According to ML-HSE06, MnHg2SiSe2S2 [Fmm2, orthorhombic] has a n_max − n_min of 0.193.
At the ML-HSE06 level, HfLu2GeO7 [P-1, triclinic] shows a n_max − n_min of 0.039.
At the ML-r2SCAN and r2SCAN+rVV10 level, In4CdMgS8 [P-1, triclinic] shows a n_max − n_min of 0.040.
According to ML-HSE06, Sr2SiSe4 [P2_1/m, monoclinic] has a n_max − n_min of 0.045.
According to ML-r2SCAN+U, of the electrons alone, at long wavelengths, Mo2Ni3O9 [P6_3/mmc, hexagonal] has a n_max − n_min of 0.047.
According to ML-r2SCAN, of the electrons alone, at long wavelengths, Ca2Dy5Y3Ti3O20 [P1] has a n_max − n_min of 0.046.
At the ML-HSE06 level, KHf9CN13 [C2] shows a n_max − n_min of 0.267.
According to ML-HSE06, of the electrons alone, at long wavelengths, Ta4Sr2Ba3O15 [P-1, triclinic] has a n_max − n_min of 0.101.